Estimates, from a fitted model

Columns: ML-estimated thermal conductivity [W/(cm K)]; ML-estimated enthalpy of formation from the elements [eV/atom]; ML-estimated bulk modulus [GPa]; ML-estimated Young's modulus [GPa]; ML-estimated isotropic shear modulus [GPa]
Ce0.77La0.23B6 | 0.426 -0.55 170 290 121
caesium zirconate (Cs2ZrO3) (C2/c) | 0.0118 -2.75 45 51 19.3
AuSCl7 | 0.0093 -0.33 9 11.0 4.25
Ba3Ti0.05Mo0.95NbO8.5 | 0.0115 -2.97 69 103 39.2
LuKTe2 | 0.0206 -1.53 31 47.1 19.1
HGdMo2O8 | 0.0246 -2.34 90 79 30.0
Ga5Sb3Se3 | 0.0381 -0.47 49 65 26.2
RbAsS2 (C2/c) | 0.0124 -0.75 14 18.2 7.1
Ru2IrZn3O9 | 0.0386 -1.34 190 167 61
La7Sc3S4O11 | 0.0453 -3.66 110 149 57
InLaS3 | 0.0116 -1.60 72 76 30.0
Co5La3O12 | 0.0427 -2.27 150 166 63
LiIn0.95Ga0.05S2 (Pna21) | 0.054 -1.11 41 46.3 17.8
Hf3Sb4Pd3 | 0.0233 -0.75 120 138 52
SnGa2BaS6 | 0.0091 -1.16 38 52 19.9
Tb4HfTe8Ge2 | 0.0065 -1.23 51 70 28.1
As2S0.75Te2.25 (P21/c) | 0.0092 -0.08 26 39.7 16.1
BiAgO2 | 0.0175 -0.85 63 53 19.8
PdNb2S6 | 0.130 -0.90 51 63 25.4
Ir2Cd2Se2S3 | 0.0296 -0.52 78 76 28.9
Sc0.73Yb1.27Si2O7 | 0.0419 -3.51 160 198 69
Ru2As | 0.059 -0.17 220 203 76
CoGeTe3 (R-3) | 0.0155 -0.18 38 46.4 18.2
CuCr1.79Sn0.21S4 | 0.0196 -0.78 90 92 36.7
CeFe3.8Ni0.2P12 | 0.124 -0.64 140 281 118
NiSb3 | 0.213 -0.17 90 105 39.8
LiHoO2 | 0.0490 -3.24 110 143 57
BiPdLa | 0.0171 -1.09 76 87 32.4
Sb8Te | 0.108 -0.05 38 52 19.3
KSb(MoO4)2 | 0.0167 -1.94 30 40.6 15.7
SnPrBO5 | 0.0351 -2.84 150 170 65
CoMgLi6Cl10 | 0.0148 -1.92 31 38.7 15.6